Output of a DFT surrogate:

ML-r²SCAN+rVV10 predicts that amorphous La46Si31Hf13Fe10 oxide (remark: a learned potential made the glass) has a Young modulus of 83 GPa.